Surrogate-model predictions

Q: What does ML-estimated r2SCAN+rVV10 give for P63/mmc Pt2Si3(0001) on Pm-3m TbHg(111)?
A: The interface separation energy is 2.89 J/m².

Task: estimate the ML-estimated r2SCAN+rVV10 result for the Mo(110)/ScAs(100) interface.
Answer: interface separation energy 2.7 J/m²

Q: What does ML-estimated r2SCAN+rVV10 give for the Pd₃Te₂(010)/Ba₂PbO₄(001) interface (remark: this method failed a lab check: work of separation)?
A: The interface separation energy is 0.96 J/m².

Q: What does ML-estimated r2SCAN+rVV10 give for I41/amd YSi2(103) on P63/mmc AuSn(10-11)?
A: The interface separation energy is 1.54 J/m².